# ML estimates for known or invented materials

ML-r2SCAN run on Ba20Zn9As3 in F222 finished: crystal binding energy relative to isolated atoms = 2.35 eV atom⁻¹
ML-r2SCAN run on Ba7NiTa32O88 in P312, no. 149 finished: crystal binding energy relative to isolated atoms = 7.25 eV atom⁻¹
ML-r2SCAN run on Li9Sb3Te4Se8 in P63mc, no. 186 finished: crystal binding energy relative to isolated atoms = 3.00 eV atom⁻¹
ML-r2SCAN run on La2TiAg in Imm2, no. 44 finished: crystal binding energy relative to isolated atoms = 3.88 eV atom⁻¹
ML-r2SCAN+rVV10 run on RbAs2SbSe10 in Pc, no. 7 finished: crystal binding energy relative to isolated atoms = 2.88 eV atom⁻¹
ML-r2SCAN run on ZrTiSc4 in P4/mmm finished: crystal binding energy relative to isolated atoms = 4.37 eV atom⁻¹
ML-r2SCAN run on ZrPd3Si3 in Cmcm, no. 63 finished: crystal binding energy relative to isolated atoms = 5.22 eV atom⁻¹
ML-r2SCAN+rVV10 run on CuWNO6 in P1 finished: crystal binding energy relative to isolated atoms = 5.06 eV atom⁻¹
ML-r2SCAN run on ZrSn2O6 in C2/m, no. 12 finished: crystal binding energy relative to isolated atoms = 5.68 eV atom⁻¹
ML-r2SCAN run on Ba7Fe(AsO3)6 in R-3, no. 148 finished: crystal binding energy relative to isolated atoms = 5.01 eV atom⁻¹
ML-r2SCAN run on YCuSn2 in Cmcm finished: crystal binding energy relative to isolated atoms = 4.00 eV atom⁻¹
ML-r2SCAN+rVV10 run on Rb2PaSnTe4 in P2/m finished: crystal binding energy relative to isolated atoms = 3.73 eV atom⁻¹
ML-r2SCAN run on Fe2Ni4GaAl in P-3m1, no. 164 finished: crystal binding energy relative to isolated atoms = 4.55 eV atom⁻¹
ML-r2SCAN+rVV10 run on MgAl2Se2S2 in R-3m, no. 166 finished: crystal binding energy relative to isolated atoms = 4.23 eV atom⁻¹
ML-r2SCAN run on Sc2Zr3Ga9 in Cmcm finished: crystal binding energy relative to isolated atoms = 4.24 eV atom⁻¹
ML-r2SCAN+rVV10 run on Ca4InSb2TeSe2 in C2/m, no. 12 finished: crystal binding energy relative to isolated atoms = 3.97 eV atom⁻¹
ML-r2SCAN run on SrPt2As2 in P4/nmm, no. 129 finished: crystal binding energy relative to isolated atoms = 4.62 eV atom⁻¹
ML-r2SCAN+rVV10 run on Cs2Mg5Te2AsI5 in I4/mmm, no. 139 finished: crystal binding energy relative to isolated atoms = 2.96 eV atom⁻¹
ML-r2SCAN run on HfVIrMg in P1, no. 1 finished: crystal binding energy relative to isolated atoms = 5.50 eV atom⁻¹
ML-r2SCAN run on TiSnO4 in Pmmm, no. 47 finished: crystal binding energy relative to isolated atoms = 5.78 eV atom⁻¹
ML-r2SCAN+rVV10 run on In2Au2Nb in Cmmm finished: crystal binding energy relative to isolated atoms = 4.01 eV atom⁻¹
ML-r2SCAN run on Ba2V5GaPd3W4 in Fdd2, no. 43 finished: crystal binding energy relative to isolated atoms = 5.12 eV atom⁻¹
ML-r2SCAN+rVV10 run on CuRuO4 in P2/c finished: crystal binding energy relative to isolated atoms = 4.61 eV atom⁻¹
ML-r2SCAN run on Na2MnCu3Ge4 in P-43m, no. 215 finished: crystal binding energy relative to isolated atoms = 3.30 eV atom⁻¹
ML-r2SCAN run on ScTiFe4N2 in Cmce, no. 64 finished: crystal binding energy relative to isolated atoms = 5.25 eV atom⁻¹
ML-r2SCAN run on Rb2UZrO6 in Fm-3m, no. 225 finished: crystal binding energy relative to isolated atoms = 6.09 eV atom⁻¹
ML-r2SCAN run on IrMn2Pd6 in Fmmm finished: crystal binding energy relative to isolated atoms = 4.45 eV atom⁻¹
ML-r2SCAN run on Y8Mg6ZnGe in P3m1, no. 156 finished: crystal binding energy relative to isolated atoms = 3.29 eV atom⁻¹
ML-r2SCAN+rVV10 run on Sr8Li4Y3In3S19 in P-1, no. 2 finished: crystal binding energy relative to isolated atoms = 4.70 eV atom⁻¹
ML-r2SCAN run on Y4Hf12Ir7Pt in C222, no. 21 finished: crystal binding energy relative to isolated atoms = 7.03 eV atom⁻¹
ML-r2SCAN run on Ba4Sr8Al9Ag6 in C2/m, no. 12 finished: crystal binding energy relative to isolated atoms = 2.90 eV atom⁻¹
ML-r2SCAN run on Mn2RhTi2S8 in C2/m, no. 12 finished: crystal binding energy relative to isolated atoms = 4.57 eV atom⁻¹